Estimated by a model fitted to DFT

compound, space group, case, theory, migration barrier [eV]
GaN (gallium mononitride), -, "Mn hopping between interstitial positions, 4+ charge state", surrogate r²SCAN, 2
W (wolfram), -, Sb–vacancy pair moving on the W sublattice, ML-predicted r²SCAN, 2.3
La2O3, P-3m1, "Ta migration by the interstitial mechanism, hexagonal, charge +3", ML-estimated r²SCAN, 1.92
rhombohedral lanthanum aluminium oxide, -, "Ca hopping between interstitial positions, 2+ charge state", ML-predicted r²SCAN, 1.49
zinc-blende ZnS, -, "Ge hopping between interstitial positions, 4+ charge state", ML-HSE06, 1.92
ZnTe (zinc telluride), -, "Pt hopping between interstitial positions, 1+ charge state", estimated r²SCAN, 0.5
diamond-cubic carbon, -, "Mo hopping between interstitial positions, 2+ charge state", ML-predicted HSE06, 3.48
ZnSe (zinc monoselenide), -, "Ga hopping between interstitial positions, 3+ charge state", ML-estimated r²SCAN, 1.27
CdTe, F-43m, "Si migration by the interstitial mechanism, zinc-blende, charge +4", ML-predicted r²SCAN, 1.4
orthorhombic nickel monosilicide, -, Br–vacancy pair moving on the Si sublattice, estimated r²SCAN, 1.56
WC-type tantalum(III) nitride, -, Ca–vacancy pair moving on the Ta sublattice, ML-estimated r²SCAN, 3.7
cuprite red copper oxide, -, "B hopping between interstitial positions, 3+ charge state", ML-predicted r²SCAN, 1.03
zircon-type ZrSiO4, -, "Al hopping between interstitial positions, 1+ charge state", ML-estimated r²SCAN, 1.3
ZnO (zinc monoxide), -, "B hopping between interstitial positions, 1+ charge state", surrogate HSE06, 1.15
wurtzite beryllium monoxide, -, "La hopping between interstitial positions, 3+ charge state", estimated HSE06, 2.53
tetragonal zirconium(IV) oxide, -, "Fe hopping between interstitial positions, 3+ charge state", ML-estimated HSE06, 2.32